ML estimates (not first-principles results):

Q: What does ML-RPBE give for a tetragonal Zr2SiAsTe2(001) slab (space group P-4m2, #115)?
A: The adsorption energy of CO by RPBE is -0.05 eV.